Machine-learning estimates for possibly hypothetical materials.

Crystal	Symmetry	Case	Functional	Remark	Result
ML GaTe/ZrSiTe	-	-	ML-r2SCAN+rVV10	-	unrelaxed W_sep 0.2 J m-2
ML BiOI/Cr(110)	-	-	ML-r2SCAN+rVV10 with HSE06 band edges	this method failed a lab check	E_c − E_F at the interface -0.6 eV
Al0.5In0.5As/MgSe0.75S0.25 heterojunction (substrate: InP(110))	-	-	ML-HSE06 + SOC	this method failed a lab check	VBO (In0.5Al0.5As − MgS0.25Se0.75) 1.8 eV
moskvinite KNa2YSi6O15	-	H_i, growth conditions giving the lowest defect formation energy	ML-r2SCAN with HSE06 band edges	further charges may be stable	defect formation enthalpy with the Fermi energy at midgap 1.1 eV
Bi1 Ce1 Li2 Se4	P4mm	-	ML-DFT-r2SCAN	-	modulus of elasticity in shear 24 GPa
YB2/AlGaN2(000-1) metal-semiconductor junction	-	-	ML-r2SCAN with HSE06 band edges	this method failed a lab check	E_c − E_F at the interface 0.5 eV
Au1 Co1 Sc4	C2/c	-	ML-DFT-r2SCAN	-	predicted band-gap energy 0.0 eV
amorphous Ti48Nb36La16 oxide	-	-	ML-DFT-r2SCAN	a learned potential made the glass	ε_s 28
Hf20.9Zn13Mg5.5O60.5 glass	-	-	ML-r2SCAN+rVV10	a learned potential made the glass	E-modulus 128 GPa
As1 P3 Pd4 S4	Pmn21	-	ML-DFT-r2SCAN	-	predicted band-gap energy 0.1 eV
FeZr on amorphous HfO2 with 7 O/nm² between them	-	-	ML-DFT-r2SCAN	a learned potential made the glass; this method failed a lab check	Φ_m,eff 3.7 eV
Dy4 Ge1 Li4 Sb2 Se6	P-1	Li_Ge, growth conditions giving the lowest defect formation energy	ML-r2SCAN+rVV10 with HSE06 band edges	further charges may be stable	defect formation enthalpy with the Fermi energy at midgap 0.8 eV
P63/mcm Ta5N6(10-10) on I4/mcm BaTe2(112)	-	-	ML-r2SCAN+rVV10 with HSE06 band edges	this method failed a lab check	E_c − E_F at the interface 0.5 eV
Ac1 Hf1 Nb1 O6	P2/m	-	ML-PBE0	without LO-TO splitting	maximum zone-center phonon frequency (no LO-TO splitting) 794 cm-1
Ba0.5Sr0.5TiO3/CaSnO3 on GdScO3(001)	-	-	an ML model of a dielectric-dependent hybrid + SOC	this method failed a lab check	CBO (CaSnO3 − Ba0.5Sr0.5TiO3) 0.6 eV
Al7 Ca3 Cs2 Sb7 Sn2	Pnma	-	ML-DFT-r2SCAN	-	bulk modulus K 39 GPa